At the ML-r2SCAN+rVV10 level, Ba2CaN2 (Pnma) shows an energy of formation of -0.72 eV per atom.
According to ML-DFT (r2SCAN), Ag2TeSe3 (Immm) has an energy of formation of -0.02 eV per atom.
According to ML-r2SCANh, Lu$_4$Tl$_3$Si$_3$Se$_6$S$_6$ (P$\bar{1}$) has an energy of formation of -1.34 eV per atom.
According to ML-DFT (r2SCAN), MgFe$_4$Te$_4$ (Pmm2) has an energy of formation of -0.21 eV per atom.
According to ML-DFT (r2SCAN), BaPrAlO$_4$ (P2$_1$2$_1$2$_1$) has an energy of formation of -3.38 eV per atom.
According to ML-r2SCAN+rVV10, CsTaO$_3$ (P1) has an energy of formation of -2.88 eV per atom.
According to ML-DFT (r2SCAN), Si$_3$PIrPd$_6$ (Amm2) has an energy of formation of -0.57 eV per atom.
At the ML-r2SCAN+rVV10 level, CH4NaO7P2Sm (P21/c) shows an energy of formation of -2.05 eV per atom.
According to ML-DFT (r2SCAN), YSc$_2$In$_2$Ga$_3$N$_8$ (P1) has an energy of formation of -0.93 eV per atom.
According to ML-r2SCAN+rVV10, SrBeBi$_5$ (Pnma) has an energy of formation of -0.22 eV per atom.
At the ML-DFT (r2SCAN) level, Nd6Gd18C2O35 (P-4m2) shows an energy of formation of -3.48 eV per atom.
At the ML-DFT (r2SCAN) level, Ba$_3$CoPd (C2/m) shows an energy of formation of -0.12 eV per atom.
At the ML-HSE06+D3 level, GdNbO4 (Pnna) shows an energy of formation of -3.29 eV per atom.
At the ML-DFT-PBEsol level, Zr$_5$VCrBi (Pmm2) shows an energy of formation of -0.05 eV per atom.
At the ML-DFT (r2SCAN) level, Ta3NbIn2C2 (P3m1) shows an energy of formation of -0.46 eV per atom.
At the ML-DFT (r2SCAN) level, Y$_5$S$_6$ (C2/m) shows an energy of formation of -2.38 eV per atom.